Machine-learning estimates, not calculations

MnBi(10-10) (P6_3/mmc) on a NdHg(110) (Pm-3m) substrate
functional: surrogate r²SCAN+rVV10
ideal work of separation: 1.4 J m-2

W(100) (Im-3m) on a TiIr3(111) (Pm-3m) substrate
functional: surrogate r²SCAN+rVV10
ideal work of separation: 5.6 J m-2

TaSe3(10-1) (P2_1/m) on a Pd7Se4(110) (P2_12_12) substrate
functional: surrogate r²SCAN+rVV10
ideal work of separation: 0.7 J m-2

PtTe(0001) (R-3m) on a Cs2Se3(110) (Cmc2_1) substrate
functional: surrogate r²SCAN+rVV10
remark: this method failed a lab check: work of separation
ideal work of separation: 0.4 J m-2

Na(110) on ScPO4(100) (zircon structure)
functional: surrogate r²SCAN+rVV10
remark: this method failed a lab check: a work of adhesion's change between two substrates
ideal work of separation: 0.7 J m-2

Pm-3m YAg(111) on Fm-3m ScS(100)
functional: surrogate r²SCAN+rVV10
ideal work of separation: 1.2 J m-2

Ag2F(10-10) (P-3m1) on a PbO(100) (Pbcm) substrate
functional: surrogate r²SCAN+rVV10
remark: this method failed a lab check: work of separation
ideal work of separation: 0.7 J m-2

Pm-3m CoAl(110) on Pnnm InS(010)
functional: surrogate r²SCAN+rVV10
remark: this method failed a lab check: work of separation
ideal work of separation: 2.1 J m-2

Y2BiO2(101) (I4/mmm) on a Bi2Te2Se(0001) (R-3m) substrate
functional: surrogate r²SCAN+rVV10
remark: this method failed a lab check: work of separation
ideal work of separation: 0.7 J m-2

ThGe(100) (Fm-3m) on an YBO3(100) (Cmcm) substrate
functional: surrogate r²SCAN+rVV10
remark: this method failed a lab check: work of separation
ideal work of separation: 1.2 J m-2

NbRh3(111) (Pm-3m) on a Pd3Sn(111) (Pm-3m) substrate
functional: surrogate r²SCAN+rVV10
ideal work of separation: 4.2 J m-2

La(0001) (P6_3/mmc) on a Nb(110) (Im-3m) substrate
functional: surrogate r²SCAN+rVV10
ideal work of separation: 2.7 J m-2